{"compound": "Ir₃Hf₅", "space_group": "I-4m2", "method": "ML-r2SCAN meta-GGA", "percentage of solar radiation absorbed by an opaque slab [%]": 43.9}
{"compound": "Co₃Ni", "space_group": "Pmmn", "method": "ML-r2SCAN meta-GGA", "percentage of solar radiation absorbed by an opaque slab [%]": 30.4}
{"compound": "YTa₂Pt₉", "space_group": "I4/mmm", "method": "ML-r2SCAN meta-GGA", "percentage of solar radiation absorbed by an opaque slab [%]": 46.1}
{"compound": "AgCuSn2Te4", "space_group": "Fmm2", "method": "ML-r2SCAN+rVV10", "percentage of solar radiation absorbed by an opaque slab [%]": 62.4}
{"compound": "PdPt3Cd", "space_group": "Cmcm", "method": "ML-r2SCAN meta-GGA", "percentage of solar radiation absorbed by an opaque slab [%]": 30.4}
{"compound": "Pt7AuHf2As2", "space_group": "I4/mmm", "method": "ML-r2SCAN meta-GGA", "percentage of solar radiation absorbed by an opaque slab [%]": 41.0}
{"compound": "Ti₂Ce₃Si₄", "space_group": "P2₁/c", "method": "ML-r2SCAN meta-GGA", "percentage of solar radiation absorbed by an opaque slab [%]": 49.6}
{"compound": "Ca2GaAu3", "space_group": "P63/mmc", "method": "ML-r2SCAN meta-GGA", "percentage of solar radiation absorbed by an opaque slab [%]": 35.4}
{"compound": "MgZn11In2Ga22Pt3", "space_group": "C2/m", "method": "ML-r2SCAN meta-GGA", "percentage of solar radiation absorbed by an opaque slab [%]": 22.0}
{"compound": "Ni₃BeSi₄", "space_group": "R-3m", "method": "ML-r2SCAN meta-GGA", "percentage of solar radiation absorbed by an opaque slab [%]": 45.4}
{"compound": "Gd₅Zn₄Ag₂Ge₅Pb₃", "space_group": "P4mm", "method": "ML-r2SCAN meta-GGA", "percentage of solar radiation absorbed by an opaque slab [%]": 43.7}
{"compound": "Zn₁₅GaSn₄", "space_group": "P4/mmm", "method": "ML-r2SCAN meta-GGA", "percentage of solar radiation absorbed by an opaque slab [%]": 13.8}